Sr2AlSiN in P21/m by ML-r2SCAN + SOC → spin-splitting coefficient α_CB 0.0000 eV Å
C18H34N4O10Hf in C2/m by ML-r2SCAN + SOC → spin-splitting coefficient α_CB 0.0000 eV Å
NaTlHg2Rh2F12 in P21/c by ML-r2SCAN + SOC → spin-splitting coefficient α_CB 0.0000 eV Å
LaNbO4 in Cmcm by ML-r2SCAN + SOC → spin-splitting coefficient α_CB 0.0000 eV Å
LiTlZn2O4 in I-42m by ML-r2SCAN + SOC → spin-splitting coefficient α_CB 0.0845 eV Å
Ca1 Cl4 Rb1 Tl1 in I4mm by ML-r2SCAN + SOC → spin-splitting coefficient α_CB 0.3157 eV Å
BaLiScS3 in Cmcm by ML-r2SCAN + SOC → spin-splitting coefficient α_CB 0.0000 eV Å
Sr3GaRhS6 in R-3c by ML-r2SCAN + SOC → spin-splitting coefficient α_CB 0.0000 eV Å
O3 S1 Sn1 in R-3 by ML-r2SCAN + SOC → spin-splitting coefficient α_CB 0.0000 eV Å
Mg3HgBr8 in R-3m by ML-r2SCAN + SOC → spin-splitting coefficient α_CB 0.0000 eV Å
Bi2 O7 Si2 in C2/m by ML-r2SCAN + SOC → spin-splitting coefficient α_CB 0.0000 eV Å
Br1 C4 F4 Li1 N2 O3 in C2/c by ML-r2SCAN + SOC → spin-splitting coefficient α_CB 0.0000 eV Å
AlNbO4 (aluminum niobate) in P2/c by ML-r2SCAN + SOC → spin-splitting coefficient α_CB 0.0000 eV Å
Ca1 F4 H8 N2 in P2_1/c by ML-r2SCAN + SOC → spin-splitting coefficient α_CB 0.0000 eV Å
C14H16N2O5S in P-1 by ML-r2SCAN + SOC → spin-splitting coefficient α_CB 0.0000 eV Å
B14 H19 N7 in P-3m1 by ML-r2SCAN + SOC → spin-splitting coefficient α_CB 0.0000 eV Å